Machine-learning estimates, not calculations

surrogate HSE06 run on wurtzite AlN, Y on the Al sublattice as a nearest neighbour of Fe at a site normally held by Al (remark: shallow levels aren't counted) finished: transition level above valence band (+1/0) = 0.55 eV
ML-HSE06 run on cubic BAs, O_As-Be_i pair (remark: shallow levels aren't counted) finished: 0/-1 thermodynamic level (from VBM) = 1.33 eV
estimated HSE06 run on monoclinic HfO2 [P21/c], 1NN complex of the Co_i defect with Al substituting for Hf (remark: shallow levels aren't counted) finished: transition level above valence band (+2/+1) = 1.77 eV
ML-HSE06 run on diamond cubic Si [Fd-3m], interstitial Mn beside an extra, interstitial Li atom (remark: shallow levels aren't counted) finished: transition level above valence band (+2/+1) = 0.62 eV
ML-HSE06 run on h-BN [P63/mmc], Hf_B-I_N pair (remark: shallow levels aren't counted) finished: ε(+1/0) referenced to the valence band edge = 4.54 eV
surrogate HSE06 run on wurtzite GaN, interstitial N directly beside Sn occupying one Ga site (remark: shallow levels aren't counted) finished: ε(+2/+1) referenced to the valence band edge = 1.15 eV
ML-HSE06 run on zinc-blende GaP, oxygen replacing a phosphorus atom paired with a tungsten atom occupying a gallium site (remark: shallow levels aren't counted) finished: ε(-1/-2) − E_V = 2.18 eV
ML-HSE06 run on zinc-blende InP [F-43m], complex of interstitial Cl and a single Mn interstitial at nearest-neighbour separation (remark: shallow levels aren't counted) finished: E(+1/0) − E_VBM = 0.73 eV